# Predictions of a model fitted to DFT for materials that may not exist

Cd15 La4 Sb1 (P4/mmm, No. 123) by ML-r2SCAN meta-GGA => cohesive energy with spin-orbit coupling 2.11 eV/atom
Bi1 Ge1 Sn4 (F-43m, No. 216) by ML-r2SCAN meta-GGA => lowest plasmon 12.9 eV